Approximate values from a learned model for possibly hypothetical materials (not calculations).

[ML-r2SCAN+rVV10] Mo(100) on a CaCN₂(011̄2) substrate (remark: this method failed a lab check): work of separation = 1.25 J/m²
[ML-r²SCAN] Hf-Ga-Co-Pt compound HfGaCo₂Pt₄ (P4/mmm, #123): plasma frequency = 3.62 eV
[ML-r2SCAN with HSE06 band edges] rubidium vanadium oxide (RbV₂O₃) (Cc, #9), Hᵢ defect (remark: further charges may be stable): transition level above valence band (0/-1) = 1.33 eV
[ML-r2SCAN+rVV10] zabuyelite-structured Li₂CO₃(001) with a W(110) overlayer (remark: this method failed a lab check): work of separation = 0.48 J/m²
[ML-r²SCAN] amorphous Sb42Zn26W20In12 oxide (remark: a learned potential made the glass): static dielectric constant = 14.4
[ML-r²SCAN] LiTa3Bi2Pd7Ru4 (I212121): bulk modulus = 180 GPa
[ML-r²SCAN] AuPb/Al₂O₃, with 2 interfacial O atoms per nm² (remark: a learned potential made the glass; this method failed a lab check): effective work function = 4.69 eV
[an ML model of a dielectric-dependent hybrid + spin-orbit coupling] β-Al0.75Ga1.25O3/β-Al0.25In0.5Ga1.25O3 on β-Al0.75In0.25GaO3(010) (remark: this method failed a lab check): hole barrier from the first layer into the second = -0.13 eV